Surrogate-model predictions

Formula  Functional  Remark  Work of separation per unit area [J/m2]
tetragonal BaNb4O6(001) on a trigonal PtS2(0001) substrate  surrogate r²SCAN+rVV10  this method failed a lab check: work of separation  0.99